Estimates, from a fitted model

# ML-estimated direct gap [electron volts]
SrTa2N4 is 1.46
Cd3AsSe4Br is 2.44
Ga2HgTe4 is 1.16
Ge9Se2 is 0.87
BiCl2.4I0.6 (R-3) is 3.05
GaSeF is 3.25
Eu3Tl2Sn2Se8 is 1.60
Cs2Rb9La3HfCl24 is 6.31